Surrogate-model predictions

Calculations on Im-3m potassium (100) with a Pm-3m Cu3Au (100) overlayer with ML-r2SCAN+rVV10 yield an ideal work of separation of 1.18 J/m^2.
Calculations on Fd-3m LaRh2 (110) with a Pnma trinickel boride (011) overlayer with ML-r2SCAN+rVV10 yield an ideal work of separation of 4.42 J/m^2.